Estimated by a model fitted to DFT

At the ML-estimated HSE06 hybrid DFT level, P<sub>O</sub>-Va<sub>Si</sub> in alpha-quartz SiO<sub>2</sub> in P3<sub>2</sub>21 shows an association energy ((P<sub>O</sub>–Va<sub>Si</sub>) (q = +1) formed from P<sub>O</sub> (q = +1) + Va<sub>Si</sub> (q = 0), > 0 is attractive) of 8.31 eV.
According to surrogate r2SCAN meta-GGA, O migration by the interstitial mechanism in TiSi2 in Fddd (C54) has a migration barrier of 1.06 eV.
According to surrogate HSE06 hybrid DFT, Re<sub>Ga</sub>-Sn<sub>Ga</sub> in wurtzite GaN (remark: shallow levels aren't counted) has a (0/+1) charge transition level above the VBM of 2.6 eV.
At the ML-estimated HSE06 hybrid DFT level, Be<sub>Si</sub>-Bi<sub>C</sub> in 4H-SiC in P6<sub>3</sub>mc shows an association energy ((Be<sub>Si</sub>–Bi<sub>C</sub>) (q = +1) formed from Be<sub>Si</sub> (q = 0) + Bi<sub>C</sub> (q = +1), > 0 is attractive) of 3.13 eV.
According to ML-predicted HSE06 hybrid DFT, W<sub>Hf</sub>-C<sub>i</sub> in m-HfO<sub>2</sub> (remark: shallow levels aren't counted) has a (-1/0) charge transition level above the VBM of 3.61 eV.
At the surrogate HSE06 hybrid DFT level, Sn<sub>Al</sub>-Va<sub>O</sub> in θ-Al<sub>2</sub>O<sub>3</sub> (remark: shallow levels aren't counted) shows a (0/+1) charge transition level above the VBM of 5 eV.
According to ML-HSE06 hybrid DFT, F<sub>O</sub>-Ge<sub>Si</sub> in hafnon (HfSiO<sub>4</sub>) has an association energy (neutral pair from neutral constituents, > 0 is attractive) of 1.28 eV.
At the ML-predicted HSE06 hybrid DFT level, Zr<sub>B</sub>-B<sub>i</sub> in hexagonal BN (remark: shallow levels aren't counted) shows a (+2/+3) charge transition level below the CBM of 5.15 eV.